formula, symmetry, system, functional, remark, result
HgZn4Te3Se2, P1, "Se vacancy, in the growth that favours it most", ML-r2SCAN+rVV10 with HSE06 band edges, further charges may be stable, defect formation energy E^f for a mid-gap Fermi level 1.60 eV
TlTi/SiO2 interface, -, -, ML-r2SCAN, a learned potential made the glass, unrelaxed W_sep 0.26 J/m²
Cu2HgSiSe2S2, "Fmm2, No. 42", Mg_Se defect, ML-HSE06, further charges may be stable, (+1/0) CTL above the VBM 0.85 eV
platinum carbide (PtC), "P-1, No. 2", "C_i migration, path: the easiest", ML-r2SCAN on a learned potential's paths, -, migration barrier E_m 0.97 eV
In6MoO12, "R-3, No. 148", -, ML-HSE06, without LO-TO splitting, highest Γ-point phonon frequency 822 cm⁻¹
BaCuSeF, "P4/nmm, No. 129", Ni_Cu defect, ML-HSE06, further charges may be stable, (0/-1) CTL above the VBM 1.83 eV
ZrVSi, P4/nmm, -, "ML-r2SCAN+D4, from the Fermi surface", -, average plasma frequency 3.72 eV
interface between Ga0.9Ti0.1O1.13N0.28 and InGaAs2, -, -, ML-r2SCAN with hybrid band edges, a learned potential made the glass; this method failed a lab check, "conduction band offset (CBO, the insulator relative to the semiconductor) 0.93 eV"